Estimated by a model fitted to DFT

ML-estimated HSE06 predicts that the C_O-W_Hf complex in monoclinic HfO2 (P21/c) (remark: shallow levels aren't counted) has a charge transition level (-1/-2) below the conduction band minimum of 0.92 eV. estimated HSE06 predicts that substitutional arsenic on the oxygen sublattice paired with germanium replacing an aluminum atom in α-Al2O3 has a binding energy of the complex formed via As_O(+3) + Ge_Al(+1) → As_O–Ge_Al(+4) of -0.66 eV. surrogate HSE06 predicts that B on In's site next to interstitial F in bixbyite In2O3 has a binding energy (positive if they attract) (B_In(+1) + F_i(0) → B_In–F_i(+1)) of 0.86 eV. ML-estimated HSE06 gives Sr on Ga's site next to Zn on Ga's site in β-Ga2O3 (C2/m) a binding energy (positive if they attract) (Fermi level at mid-gap) of -0.36 eV. surrogate HSE06 gives one O atom in place of a host Ga atom adjacent to a single Sc atom replacing Ga in InGaZnO4 (P2/m) (an ordered alloy) (remark: shallow levels aren't counted) a ε(+2/+1) above the valence band maximum of 0.51 eV. ML-predicted HSE06 predicts that the interstitial Ti atom, q = +4 in ZnTe (F-43m) (zinc-blende) has a migration barrier of 1.57 eV. ML-predicted r2SCAN gives vacancy-mediated S diffusion in TaC (Fm-3m) (rock-salt, on C's site, paired with a vacancy of C) a migration energy of 3.59 eV. estimated r2SCAN gives interstitial Ga [+1] in ZnO (P63mc) (wurtzite) a kinetic barrier to long-range diffusion of 0.94 eV. ML-estimated r2SCAN gives the Br interstitial in charge state +3 in silicon a hopping barrier for long-range diffusion of 1.92 eV. ML-predicted HSE06 predicts that a single Si vacancy paired with substitutional Au on the C site at nearest-neighbour distance in 4H-SiC (P63mc) has a binding energy associated with Au_C(-1) + v_Si(-2) → Au_C–v_Si(-3) of 3.33 eV. ML-HSE06 gives Fe on Zr's site next to In on Zr's site in monoclinic ZrO2 a complex binding energy for total charge -1 of 0.16 eV. surrogate HSE06 gives Ni on the La site next to interstitial Cl in rhombohedral LaAlO3 a neutral complex dissociation energy of 2.49 eV. surrogate HSE06 predicts that the nearest-neighbour configuration of a single La atom replacing W and one Zr atom in place of a host W atom in 2H-WSe2 (P63/mmc) has a binding energy of the -3 complex of -0.57 eV. ML-estimated HSE06 predicts that F substituting for Se and Mo on the Zn sublattice side by side in zinc-blende ZnSe (F-43m) has a Fermi-level-dependent binding energy at the valence band's top of -0.5 eV. ML-predicted HSE06 gives the W_Hf substitutional defect adjacent to a single Zr vacancy in HfZrO4 (Pc) (an ordered alloy) a binding energy for all-neutral constituents of 4.23 eV. ML-HSE06 gives the nearest-neighbour configuration of a single Zn atom replacing Sn and Fe substituting for Sn in tetragonal rutile SnO2 a stabilization energy of the pair in Fe_Sn(0) + Zn_Sn(0) → Fe_Sn–Zn_Sn(0) of 1.16 eV. ML-estimated HSE06 gives one Cr atom in an interstitial position immediately neighbouring a single Cd atom replacing Si in ZrSiO4 (I41/amd) a binding energy of the complex formed via Cd_Si(0) + Cr_i(+3) → Cd_Si–Cr_i(+3) of 1.05 eV. estimated HSE06 gives a single Si atom replacing O in the first coordination shell of a single H interstitial in wurtzite BeO a complex binding energy for total charge -3 of -0.35 eV. ML-estimated HSE06 predicts that the N_C substitutional defect adjacent to Bi on the C sublattice in diamond has a binding energy (positive if they attract) (Fermi level at the valence band's top) of 0.15 eV. ML-HSE06 predicts that Ni on Ge's site next to interstitial C in rutile GeO2 (P42/mnm) (remark: shallow levels aren't counted) has a transition level above valence band (0/-1) of 3.16 eV. surrogate HSE06 gives the first-neighbour pair formed by Si on the Al sublattice and the Sn-on-Al substitution in wurtzite AlN (P63mc) a binding energy associated with Si_Al(+1) + Sn_Al(+1) → Si_Al–Sn_Al(+2) of -0.5 eV. ML-estimated HSE06 predicts that a complex of a W_Ga substitution and an extra, interstitial nickel atom in zinc-blende GaAs has a defect-pair binding energy for W_Ga(-1) + Ni_i(0) → W_Ga–Ni_i(-1) of 0.42 eV. estimated HSE06 predicts that a nearest-neighbor pair of a F atom at an interstitial site and a Hf_Mg substitution in rock-salt MgO (remark: shallow levels aren't counted) has a ε(0/-1) referenced to the valence band edge of 6.14 eV. ML-estimated HSE06 gives the nearest-neighbour configuration of the V_Si defect and the Cr_i defect in α-quartz SiO2 (P3221) (remark: shallow levels aren't counted) a thermodynamic -2/-3 level above the valence band of 7.17 eV.